Machine-learning estimates, not calculations

surrogate r²SCAN+rVV10 predicts that the cubic SrTe (100)/tetragonal BiOF (001) interface has a work of separation of 0.56 J/m².